K8NaLi3Ga4As8 (space group P21/m)
functional: ML-HSE06
predicted band gap: 1.57 eV

Zr0.9La0.1O1.19N0.51/4H-SiC
functional: ML-r²SCAN with hybrid band edges
remark: a learned potential made the glass; this method failed a lab check
electron barrier: -0.31 eV